# Estimates from a network trained on simulations for materials that may not exist (not simulated directly)

ML-r2SCAN run on VSi3 electrode on a-ZrO2 (remark: a learned potential made the glass; this method failed a lab check) finished: EWF = 3.96 eV
ML-r2SCAN run on Tc-doped hcp-Co at 550 K finished: Gibbs free energy of grain boundary segregation = -0.22 eV
ML-r²SCAN+rVV10 with HSE06 band edges run on Cu3Al (100) (Pmmn) on a Nb2O5 (100) (C2/c) substrate (remark: this method failed a lab check) finished: Schottky barrier to the conduction band = 0.24 eV
ML-HSE06 + SOC run on In0.5Ga0.5As0.9375Sb0.0625/In0.125Al0.875As0.125Sb0.875 on InP(001) (remark: this method failed a lab check) finished: valence band offset of In0.5Ga0.5As0.9375Sb0.0625 with respect to In0.125Al0.875As0.125Sb0.875 = -0.36 eV
ML-r2SCAN run on Sr2InTaO6 (space group Fm-3m, No. 225) finished: effective mass of holes = 1.78 m0
ML-r2SCAN run on SrSiO2(OH)2 (space group P2_12_12_1, No. 19), (012) facet finished: surface energy = 0.75 J/m^2
ML-r2SCAN run on Mn (space group Fm-3m, No. 225), single germanium impurity atom finished: solution energy relative to the elemental solute = -0.52 eV
ML-r2SCAN run on Y5Ni5Pt4C4O2 (space group P2/m, No. 10), neutral C-site vacancy, C-rich regime finished: formation energy E_f = 0.91 eV
ML-r²SCAN with HSE06 band edges run on Ga2Se3 (space group Cc, No. 9), F-for-Se substitution, in the growth regime where the defect forms most readily (remark: further charges may be stable) finished: defect formation enthalpy with the Fermi energy at midgap = 1.06 eV
ML-r2SCAN run on non-crystalline W0.58Si0.31Al0.11O2.53 (remark: a learned potential made the glass) finished: formation energy = -2.52 eV per atom
ML-r²SCAN+rVV10 run on Zn(0001) on ZrC(110) (rock salt structure) (remark: this method failed a lab check) finished: interfacial cleavage energy = 2.93 J/m^2
ML-r2SCAN run on CaNdZn3Ga3Au2 (space group I4mm, No. 107) finished: enthalpy of formation = -0.54 eV per atom